{"compound": "crystalline Mn3Cd deposited on a-ZrO2", "method": "ML-DFT-r2SCAN", "remark": "a learned potential made the glass; this method failed a lab check", "effective work function [eV]": 4.0}
{"compound": "Co2TiSi4O12", "space_group": "P-1", "method": "ML-r2SCAN+U", "shear modulus [GPa]": 51}
{"compound": "NiP3 on CdTe(001)", "method": "ML-DFT-r2SCAN", "interface energy [J/m²]": 0.9}
{"compound": "orthorhombic intermetallic WAlRh", "space_group": "Fdd2", "system": "(010) facet", "method": "ML-DFT-r2SCAN", "surface energy [J/m²]": 2.4}
{"compound": "glassy 26.6B2O3·54.4SiO2·19ZrO2", "method": "ML-r2SCAN+rVV10", "remark": "a learned potential made the glass", "Young's modulus [GPa]": 49}
{"compound": "monoclinic TmCa2AsO6", "space_group": "P2_1/c", "method": "ML-DFT-HSE06", "remark": "4f levels left out", "estimated band gap [eV]": 6.0}
{"compound": "tetragonal Cu4GeP8", "space_group": "I4_1/a", "method": "ML-DFT-r2SCAN", "energy of formation [eV per atom]": -0.1}
{"compound": "TiB2O5", "space_group": "Amm2", "method": "ML-DFT-r2SCAN", "remark": "without LO-TO splitting", "top optical phonon [cm⁻¹]": 1396}
{"compound": "glassy Ge24As18Te39Se19", "method": "ML-r2SCAN+rVV10", "remark": "a learned potential made the glass", "density [g/cm³]": 5.0}
{"compound": "amorphous Al55As45 oxynitride with 33% N", "method": "ML-DFT-r2SCAN", "remark": "a learned potential made the glass", "estimated gap with tail states [eV]": 2.8}
{"compound": "glassy Hf0.66Al0.19Si0.15O0.536N0.913", "method": "ML-r2SCAN with HSE06's shift", "remark": "a learned potential made the glass; this method failed a lab check", "estimated Tauc gap [eV]": 3.4}
{"compound": "orthorhombic niobium carbide (Nb6C)", "space_group": "Fddd", "system": "(102) facet", "method": "ML-DFT-PBEsol", "surface energy [J/m²]": 2.6}